Machine-learning estimates, not calculations

surrogate r2SCAN gives N on interstitial sites [+3] in cuprite Cu2O a migration barrier of 0.85 eV. ML-predicted HSE06 gives Be replacing a Mg atom paired with Na in place of one Mg atom in MgO [Fm-3m] a binding energy (positive if they attract) (Be_Mg(0) + Na_Mg(-1) → Be_Mg–Na_Mg(-1)) of 0.28 eV. ML-estimated HSE06 predicts that Mg on C's site next to Pd on C's site in cubic diamond (C) (remark: shallow levels aren't counted) has a E(+2/+1) − E_VBM of 0.32 eV. ML-predicted HSE06 predicts that a complex of Zn on the Ge site and an extra, interstitial Mn atom in zinc-blende SiGe [F-43m] (an ordered alloy) has a pair binding energy at total charge -1 of 1.03 eV. estimated r2SCAN predicts that Sc_C–V_C pair with charge -1 in 4H-SiC has a kinetic barrier to long-range diffusion of 4.27 eV. ML-predicted DFT-HSE06 predicts that interstitial Fe next to interstitial vanadium (V, which isn't a vacancy) in ceria (CeO2) [Fm-3m] has an association energy (positive = bound) for Feᵢ⁰ + vanadiumᵢ⁰ ⇌ (Feᵢ–vanadiumᵢ)⁰ of 0.71 eV. estimated HSE06 gives an extra, interstitial O atom beside a Na atom occupying a Ge site in germanium a pair binding energy at total charge +1 of 1.21 eV. surrogate HSE06 gives Nb on the Zn sublattice directly beside the Ti_Zn substitutional defect in zinc-blende ZnS a defect-pair binding energy for Nb_Zn(-1) + Ti_Zn(0) → Nb_Zn–Ti_Zn(-1) of 0.31 eV. ML-r2SCAN gives Na on the Sc site paired with a Sc vacancy [-5] in bixbyite Sc2O3 a migration energy of 2.34 eV. ML-estimated HSE06 gives La on Mo's site next to Na on Mo's site in 2H-MoS2 [P63/mmc] an energy released by the reaction La_Mo(-1) + Na_Mo(-2) → La_Mo–Na_Mo(-3) of 0.12 eV. ML-predicted HSE06 predicts that the first-neighbour pair formed by a single Fe atom replacing Al and a single B atom replacing Al in w-AlN has a binding energy (Fermi level at the conduction band's bottom) of 0.24 eV. ML-predicted HSE06 predicts that the Si_La-Li_i complex in A-type La2O3 has a reaction energy gain for Si_La(-1) + Li_i(+1) → Si_La–Li_i(0) of 0.69 eV.